Machine-learning estimates for real and hypothetical materials (not first-principles results):

We ran ML-DFT (r2SCAN) on Zn2Mn(PO4)2 (C2/c) and found that its vibrational free energy (200 K) is 73.7 meV/atom.